## Dy2CuS2O14Se2 [P-1], at a temperature of 300 K
ML-r²SCAN results
isotopically pure κph: 1.93 W/m-K

## Ag(111)/MnP-structured PdSi(111)
ML-r2SCAN+rVV10 results
remark: this method failed a lab check
work of separation W_sep: 2.16 J/m2

## In2CaTe4 [P6_322]
ML-r2SCAN and r2SCAN+rVV10 results
static dielectric constant ε0: 12.9

## Sn2Ni4CoGa3Y3 [P2_1/m]
ML-r²SCAN results
formation energy from the elements: -0.55 eV/atom

## HfZn2 deposited on ZnS(110)
ML-r²SCAN results
interfacial energy γ: 0.34 J/m2

## Mo2Co2LiO10H3 [C2/m]
ML-r2SCAN+U results
me*: 6.8 m0

## TlNpHf3TeO11 [C2/m], Np monovacancy
ML-r2SCAN with HSE06 band edges results
remark: further charges may be stable
acceptor level (0/-) above Ev: 0.88 eV

## MoN deposited on ZnO(0001)
ML-r²SCAN results
interfacial energy γ: -2.19 J/m2

## BaPoO3 [Pna21]
ML-r²SCAN results
formation energy from the elements: -1.94 eV/atom

## junction between YLu0.25Ga0.75O3 and PbGe0.25Ti0.75O3, (001) orientation, at the in-plane lattice constant of SrTiO3
an ML model of a dielectric-dependent hybrid + spin-orbit coupling results
remark: this method failed a lab check
band offset CBM(PbTi0.75Ge0.25O3) − CBM(YGa0.75Lu0.25O3): -2.66 eV

## PdCd2O4 [Pbam]
ML-r²SCAN results
directionally averaged lattice thermal conductivity κl at 300 K for a monoisotopic composition (Peierls–Boltzmann equation, r2SCAN): 9.3 W/m-K

## ZnAgBa (20-1) [C2/m]
ML-r2SCAN+rVV10 results
surface energy: 0.57 J/m2

## Zr(0001) [P6_3/mmc]/TaRuSb(100) [F-43m] interface
ML-r2SCAN+rVV10 with HSE06 band edges results
remark: this method failed a lab check
n-type Schottky barrier: 0.47 eV

## In0.3125Ga0.6875As0.9375P0.0625/In0.25Al0.75As on InP(001)
ML-HSE06 + spin-orbit coupling results
remark: this method failed a lab check
band offset CBM(In0.25Al0.75As) − CBM(In0.3125Ga0.6875As0.9375P0.0625): 0.75 eV

## Sn2Ti6N [P-3m1], neutral N monovacancy, under nitrogen-rich conditions
ML-r²SCAN results
E_form: 4.08 eV

## amorphous SiO2/HfO2 with an oxide layer of Sc
ML-r²SCAN results
remark: a learned potential made the glass; this method failed a lab check; the HfO2 is largely crystalline
gate threshold voltage shift: -0.118 V